Estimates for ideal, clean interfaces

Task: estimate the ML-predicted r²SCAN+rVV10 result for P-31c Ti3O(10-10) on Pmmn Ag3Sn(100).
Answer: work per unit area to separate the interface into two free surfaces 2.45 J/m²

Task: estimate the ML-predicted r²SCAN+rVV10 result for ZnF₂(100) (P4₂/mnm) on GaSb(100) (F4̄3m).
Answer: work per unit area to separate the interface into two free surfaces 0.43 J/m²

Q: What does ML-predicted r²SCAN+rVV10 give for Pt(100) (Fm3̄m) on Li₂CeP₂(101̄1) (P3̄m1) (remark: this method failed a lab check: work of separation)?
A: The work per unit area to separate the interface into two free surfaces is 3 J/m².

Task: estimate the ML-predicted r²SCAN+rVV10 result for PbI₂(0001) (P6₃mc) on Li₃Sb(111) (Fm3̄m).
Answer: work per unit area to separate the interface into two free surfaces 0.32 J/m²